Approximate values from a learned model

compound  symmetry  method  Debye temperature [K]
orthorhombic InGaSe<sub>3</sub>  Cmc2<sub>1</sub>, orthorhombic  ML-r2SCAN+rVV10  193
KCu2Se2  I4/mmm  ML-r2SCAN meta-GGA  220
KMgCrCo2As2O10  Cmcm  ML-r2SCAN+U  472
rhombohedral Zn<sub>3</sub>InGaO<sub>6</sub>  R3m, rhombohedral  ML-r2SCAN meta-GGA  440
orthorhombic Zn<sub>2</sub>TiO<sub>4</sub>  Cmmm, orthorhombic  ML-r2SCAN meta-GGA  505
orthorhombic Fe<sub>3</sub>Ru<sub>2</sub>Pt<sub>3</sub>  Immm, orthorhombic  ML-r2SCAN meta-GGA  347
trigonal V<sub>4</sub>S<sub>2</sub>CN  P-3m1, trigonal  ML-r2SCAN meta-GGA  684
rhombohedral GaCr<sub>3</sub>TiO<sub>8</sub>  R3m, rhombohedral  ML-r2SCAN meta-GGA  636
HfMg5Bi2Sb3  Immm  ML-r2SCAN+rVV10  199
cubic TiMo<sub>2</sub>Cr  F-43m, cubic  ML-r2SCAN meta-GGA  402
antifluorite Na<sub>2</sub>O  -  ML-r2SCAN meta-GGA  507
hexagonal SnSeN<sub>2</sub>  P6<sub>3</sub>/mmc, hexagonal  ML-r2SCAN meta-GGA  272